Surrogate-model predictions

With surrogate HSE06, we obtain for a boron–fluorine defect pair (B_{Al}–F_{O}) in α-Al2O3 (R-3c) (remark: shallow levels aren't counted) a (+/-) defect level above the top of the valence band of 6.65 eV.